Estimates for ideal, clean interfaces

{"compound": "SrCuAs (112̄0) (P6₃/mmc)/MgI₂ (0001) (P3̄m1) stack", "method": "ML-estimated r2SCAN+rVV10", "work of separation [J/m^2]": 0.29}
{"compound": "RuB₂ (001) (Pmmn)/P (010) (Cmce) stack", "method": "ML-estimated r2SCAN+rVV10", "remark": "this method failed a lab check: work of separation", "work of separation [J/m^2]": 2.85}
{"compound": "LuIr₂ (100) (Fd3̄m)/Xe (110) (Fm3̄m) stack", "method": "ML-estimated r2SCAN+rVV10", "remark": "this method failed a lab check: work of separation", "work of separation [J/m^2]": 0.27}
{"compound": "Ni₃Si (110) (Pm3̄m)/Dy (101̄1) (P6₃/mmc) stack", "method": "ML-estimated r2SCAN+rVV10", "work of separation [J/m^2]": 4.12}
{"compound": "AgMg(110) on SrF2(111) (fluorite structure)", "method": "ML-estimated r2SCAN+rVV10", "remark": "this method failed a lab check: a work of adhesion's change between two substrates", "work of separation [J/m^2]": 0.43}
{"compound": "MoO₂ (101) (P4₂/mnm)/TiO₂ (101) (I4₁/amd) stack", "method": "ML-estimated r2SCAN+rVV10", "remark": "this method failed a lab check: work of separation", "work of separation [J/m^2]": 1.69}
{"compound": "Al (111) (Fm3̄m)/MnPS₃ (001) (C2/m) stack", "method": "ML-estimated r2SCAN+rVV10", "remark": "this method failed a lab check: work of separation", "work of separation [J/m^2]": 0.37}
{"compound": "TiB₂ (101̄1) (P6/mmm)/VTc (111) (Pm3̄m) stack", "method": "ML-estimated r2SCAN+rVV10", "work of separation [J/m^2]": 4.18}